Estimates, from a fitted model

# ML-estimated thermal conductivity [W/(cm K)]; ML-estimated formation enthalpy [eV/atom]; ML-estimated mean atomic volume [Å³ per atom]; ML-estimated Debye temperature [K]; ML-estimated Young's modulus [GPa]
tetragonal CsAg5S3 (P4_2/mnm), 0.00231 -0.39 23.0 170 35
La3Fe5O12, 0.0432 -2.56 12.91 460 160
ZrPSe, 0.0429 -1.32 18.89 370 150
Fe2BiAuS, 0.0332 -0.19 18.33 170 69
Co0.9Eu0.1PSe, 0.071 -0.57 15.74 450 200
Cd2Ge2BP5, 0.059 -0.15 19.74 360 110
K4MoCl8, 0.0089 -1.83 28.4 190 19
HoFe2P2, 0.126 -0.98 14.09 410 210
Te4S2I2O11, 0.0176 -1.06 18.27 200 37
Ba2CoAg2Se1.9Te0.1O2, 0.0112 -1.50 20.0 210 78
tetragonal Ti4SnBi2 (I4/mcm), 0.0213 -0.41 20.8 230 110
Lu6Ge4S17, 0.0177 -1.46 22.6 260 70
SeF6, 0.0147 -1.62 14.77 150 11
BaNaTi3BiO9, 0.0156 -2.90 12.22 430 170
PbSb, 0.220 -0.10 30.7 150 58
CsEuSe2, 0.0135 -1.81 33.3 160 41
ZrSnAu, 0.095 -0.61 20.3 260 140
TbSr2VO6, 0.0237 -3.26 14.36 420 140
Ho3Ni3Sb4, 0.0221 -0.92 20.4 290 140
Mg0.96Ba0.04Rh2Se4, 0.0326 -0.71 20.9 240 73
Ca4Nd3GdO10, 0.0139 -3.53 14.95 430 160
ScGeTe3, 0.0154 -0.75 29.9 190 43
Al0.96Fe0.04F3, 0.087 -3.84 11.14 590 120
YMoN3, 0.077 -0.99 13.83 420 140
K2NiS5, 0.0180 -0.76 24.8 230 27
NiPdO3, 0.113 -0.85 10.12 470 210
Y9Ho4Ta3O27, 0.0133 -3.78 13.32 460 210
B0.99Al0.01P, 2.43 -0.57 11.87 950 350
Ni2IrPtO6, 0.073 -0.98 10.25 380 180
EuBr3, 0.0114 -2.03 30.1 150 29
monoclinic Na5YS4 (P2_1/m), 0.0278 -1.60 22.8 340 52
MnRuP0.85Sb0.15, 0.059 -0.50 13.91 380 210